Machine-learning estimates for known or invented materials (not calculations):

Cd2Zn2Te3Po (space group #5); ML-r2SCAN+rVV10; B0: 44.5 GPa
film of cubic SrF2(111) on trigonal SrMg2Bi2(10-11); ML-r2SCAN+rVV10 (remark: this method failed a lab check); work of separation: 0.51 J/m^2
BaGeS2 (space group Pmc21); ML-DFT (r2SCAN) (remark: without LO-TO splitting); highest Γ-point phonon frequency: 367 1/cm
ordered GeSe0.5S0.5 (space group #11), Zn interstitial, at the allowed chemical potentials that minimize its formation energy; ML-r2SCAN+rVV10 with HSE06 band edges (remark: further charges may be stable); midgap formation energy: 2.44 eV